Estimated by a model fitted to DFT

Task: estimate the ML-estimated HSE06 hybrid DFT result for the complex formed by a C-on-O substitution and a Fe-on-Hf substitution in ferroelectric orthorhombic hafnium dioxide.
Answer: E_bind (positive if bound) for neutral defects 3.64 eV